CdS(10-10)–Ta3B4 interface
functional: ML-r²SCAN with HSE06 band edges
remark: this method failed a lab check
electron injection barrier: 0.15 eV

AlSb(001)–Ti3Rh5 interface
functional: ML-r²SCAN with HSE06 band edges
remark: this method failed a lab check
electron injection barrier: 1.06 eV

AlGaN2(000-1)–Ta3Sn interface
functional: ML-r²SCAN with HSE06 band edges
remark: this method failed a lab check
electron injection barrier: 1.79 eV

4H-SiC(0001)–ZrB2 interface
functional: ML-r²SCAN with HSE06 band edges
remark: this method failed a lab check
electron injection barrier: 1.14 eV

GaP(110)–Pt3Ga interface
functional: ML-r²SCAN with HSE06 band edges
remark: this method failed a lab check
electron injection barrier: 1.34 eV

Si(110)–LaPd3 interface, with segregated Li
functional: ML-r²SCAN with HSE06 band edges
remark: this method failed a lab check
electron injection barrier: 0.57 eV

AlN(10-10)–Y2In interface
functional: ML-r²SCAN with HSE06 band edges
remark: this method failed a lab check
electron injection barrier: 2.46 eV

Si(110)–LaPd3 interface, with segregated Pt
functional: ML-r²SCAN with HSE06 band edges
remark: this method failed a lab check
electron injection barrier: 0.65 eV

c-BN(110)–Er3Si5 interface
functional: ML-r²SCAN with HSE06 band edges
remark: this method failed a lab check; 4f levels left out
electron injection barrier: 2.63 eV

La3In on Si(110), with segregated F
functional: ML-r²SCAN with HSE06 band edges
remark: this method failed a lab check
electron injection barrier: 0.42 eV

ZrRu2 on InP(001)
functional: ML-r²SCAN with HSE06 band edges
remark: this method failed a lab check
electron injection barrier: 0.28 eV

Au2Ga on Si(001), with segregated Er
functional: ML-r²SCAN with HSE06 band edges
remark: this method failed a lab check; 4f levels left out
electron injection barrier: 0.40 eV